{"compound": "VNi₃ (101) (I4/mmm) on Co₂AlSi₂ (011̄1) (P3̄m1)", "method": "ML-r2SCAN+rVV10", "remark": "this method failed a lab check", "work per unit area to separate the interface into two free surfaces [J/m2]": 4.67}
{"compound": "I4/mmm Nd2O2Te(103) on I41/amd SrCu2O2(100)", "method": "ML-r2SCAN+rVV10", "remark": "this method failed a lab check", "work per unit area to separate the interface into two free surfaces [J/m2]": 1.26}
{"compound": "Ba₃As₁₄ (010) (P2₁/c) on BaSnO₃ (100) (Pm3̄m)", "method": "ML-r2SCAN+rVV10", "remark": "this method failed a lab check", "work per unit area to separate the interface into two free surfaces [J/m2]": 0.86}
{"compound": "Zr (101̄1) (P6₃/mmc) on Al₂O₃ (011̄2) (R3̄c), coincidence cell 2", "method": "ML-r2SCAN+rVV10", "remark": "this method failed a lab check", "work per unit area to separate the interface into two free surfaces [J/m2]": 2.19}
{"compound": "Fm-3m Rh(111) on Im-3m Na(100)", "method": "ML-r2SCAN+rVV10", "remark": "this method failed a lab check", "work per unit area to separate the interface into two free surfaces [J/m2]": 1.74}
{"compound": "In (101) (I4/mmm) on CuAlO₂ (101̄0) (P6₃/mmc)", "method": "ML-r2SCAN+rVV10", "remark": "this method failed a lab check", "work per unit area to separate the interface into two free surfaces [J/m2]": 0.57}
{"compound": "TiN (100) (Fm3̄m) on Au (111) (Fm3̄m)", "method": "ML-r2SCAN+rVV10", "remark": "this method failed a lab check", "work per unit area to separate the interface into two free surfaces [J/m2]": 1.58}
{"compound": "In (101) (I4/mmm) on Fe₃O₄ (111) (Fd3̄m)", "method": "ML-r2SCAN+rVV10", "remark": "this method failed a lab check", "work per unit area to separate the interface into two free surfaces [J/m2]": 1.42}
{"compound": "SnO₂ (100) (P4₂/mnm) on Cu₃VSe₄ (100) (P4̄3m)", "method": "ML-r2SCAN+rVV10", "remark": "this method failed a lab check", "work per unit area to separate the interface into two free surfaces [J/m2]": 0.58}
{"compound": "HfSi (001) (Pnma) on CdCl₂ (0001) (R3̄m), coincidence cell 2", "method": "ML-r2SCAN+rVV10", "remark": "this method failed a lab check", "work per unit area to separate the interface into two free surfaces [J/m2]": 0.45}
{"compound": "Pt (111) (Fm3̄m) on Sb₂S₃ (101) (Pnma), coincidence cell 2", "method": "ML-r2SCAN+rVV10", "remark": "this method failed a lab check", "work per unit area to separate the interface into two free surfaces [J/m2]": 1.75}
{"compound": "Rb₂O (111) (Fm3̄m) on CdF₂ (101) (P4₂/mnm)", "method": "ML-r2SCAN+rVV10", "remark": "this method failed a lab check", "work per unit area to separate the interface into two free surfaces [J/m2]": 0.55}
{"compound": "La₂O₂Se (011̄1) (P3̄m1) on WS₂ (0001) (P6₃/mmc)", "method": "ML-r2SCAN+rVV10", "remark": "this method failed a lab check", "work per unit area to separate the interface into two free surfaces [J/m2]": 0.38}
{"compound": "LaNbO₄ (221̄) (C2/c) on CaO (100) (Fm3̄m)", "method": "ML-r2SCAN+rVV10", "remark": "this method failed a lab check", "work per unit area to separate the interface into two free surfaces [J/m2]": 1.04}
{"compound": "FeCo (110) (Pm3̄m) on CaO (100) (Fm3̄m)", "method": "ML-r2SCAN+rVV10", "remark": "this method failed a lab check", "work per unit area to separate the interface into two free surfaces [J/m2]": 1.00}
{"compound": "SrO (100) (Fm3̄m) on PbBrF (001) (P4/nmm)", "method": "ML-r2SCAN+rVV10", "remark": "this method failed a lab check", "work per unit area to separate the interface into two free surfaces [J/m2]": 0.30}